Estimates for ideal, clean interfaces

Formula	Method	Remark	Work of separation [J/m²]
R-3m Y2C(0001) on Ibam Ba2ZnAs2(110)	ML-r2SCAN+rVV10	this method failed a lab check: work of separation	0.91